Estimated by a model fitted to DFT

{"compound": "CuPd(110)–La₂O₃(0001) interface", "method": "ML-r2SCAN+rVV10", "remark": "this method failed a lab check: a work of adhesion's change between two substrates", "work of interfacial separation per unit area [J/m2]": 1.1}
{"compound": "hexagonal Sm(0001)/cubic BaNbO₃(111)", "method": "ML-r2SCAN+rVV10", "interface separation energy [J/m2]": 2.7}
{"compound": "Ni(001) on Y2Si2O7(111) (thortveitite structure)", "method": "ML-r2SCAN+rVV10", "remark": "this method failed a lab check: a work of adhesion's change between two substrates", "work of interfacial separation per unit area [J/m2]": 1.2}
{"compound": "tetragonal Ta₅Si₃(101)/orthorhombic Cu₃Sn(100)", "method": "ML-r2SCAN+rVV10", "interface separation energy [J/m2]": 3.1}
{"compound": "orthorhombic ZrTe₅(010)/hexagonal Ru(0001)", "method": "ML-r2SCAN+rVV10", "interface separation energy [J/m2]": 1.5}
{"compound": "cubic YbHg(110)/monoclinic HgCdO₂(010)", "method": "ML-r2SCAN+rVV10", "remark": "this method failed a lab check: work of separation", "interface separation energy [J/m2]": 2.6}
{"compound": "Pm-3m SrTl(110) on Pm-3m TlBr(110)", "method": "ML-r2SCAN+rVV10", "remark": "this method failed a lab check: work of separation", "interface separation energy [J/m2]": 1}
{"compound": "hexagonal LaCu₂(0001)/orthorhombic ScAlN₂(100) [wurtzite (11-20)]", "method": "ML-r2SCAN+rVV10", "remark": "this method failed a lab check: work of separation", "interface separation energy [J/m2]": 1.8}
{"compound": "Pm-3m ScAl3(111) on Fm-3m CeO2(111)", "method": "ML-r2SCAN+rVV10", "remark": "this method failed a lab check: work of separation", "interface separation energy [J/m2]": 1.9}
{"compound": "hexagonal C(0001)/hexagonal ScB₂(10-11)", "method": "ML-r2SCAN+rVV10", "interface separation energy [J/m2]": 0.6}
{"compound": "hexagonal Mg(10-10)/tetragonal Ta₂Ni(101)", "method": "ML-r2SCAN+rVV10", "interface separation energy [J/m2]": 2.8}
{"compound": "cubic ScSe(100)/cubic Cu₃TaSe₄(100)", "method": "ML-r2SCAN+rVV10", "remark": "this method failed a lab check: work of separation", "interface separation energy [J/m2]": 1.2}